- monoclinic Sb₂As₃Se₉ [P2₁/c], temperature: 300: ML-r²SCAN+rVV10 lattice contribution to the thermal conductivity at room temperature (directional average, single isotope per element, r2SCAN + BTE) 0.56 W/mK
- triclinic Ba₂SiGeBiO₆F₃ [P-1], at 300 K: ML-DFT (r2SCAN) monoisotopic lattice thermal conductivity 1.24 W/mK